Machine-learning estimates (not simulated directly).

ML-r²SCAN run on Ta3Zr5 (#10) finished: absorptive part of the interband relative permittivity at 3 eV = 16
ML-r²SCAN run on Ca6La4Ga10Cu5 (#164) finished: absorptive part of the interband relative permittivity at 3 eV = 10
ML-r²SCAN run on Y2Zn5Al (#148) finished: absorptive part of the interband relative permittivity at 3 eV = 14
ML-r²SCAN run on Pd3CuAu (#15) finished: absorptive part of the interband relative permittivity at 3 eV = 11
ML-r²SCAN+rVV10 run on Rh4Bi3 (#220) finished: absorptive part of the interband relative permittivity at 3 eV = 15
ML-r²SCAN+U+rVV10 run on Rb2SbCl4 (I4/mmm) finished: absorptive part of the interband relative permittivity at 3 eV = 0.33
ML-r²SCAN run on Co2Ir (Cmcm) finished: absorptive part of the interband relative permittivity at 3 eV = 20
ML-r²SCAN run on WNiCuIn (F-43m) finished: absorptive part of the interband relative permittivity at 3 eV = 16
ML-r²SCAN run on Ba2LaZn6Cu3Rh2 (#115) finished: absorptive part of the interband relative permittivity at 3 eV = 9
ML-r²SCAN run on Ba3Zn2Ga2 (#12) finished: absorptive part of the interband relative permittivity at 3 eV = 8
ML-r²SCAN+rVV10 run on La5PdSe4 (#139) finished: absorptive part of the interband relative permittivity at 3 eV = 4.0
ML-r²SCAN run on Mg2Pd9Fr (#123) finished: absorptive part of the interband relative permittivity at 3 eV = 10
ML-r²SCAN run on CaZn6Si4 (#187) finished: absorptive part of the interband relative permittivity at 3 eV = 26
ML-r²SCAN run on SrCuGa2Al (#119) finished: absorptive part of the interband relative permittivity at 3 eV = 15
ML-r²SCAN run on MgCu14Si (Amm2) finished: absorptive part of the interband relative permittivity at 3 eV = 8
ML-r²SCAN run on CaScWIr2 (#119) finished: absorptive part of the interband relative permittivity at 3 eV = 12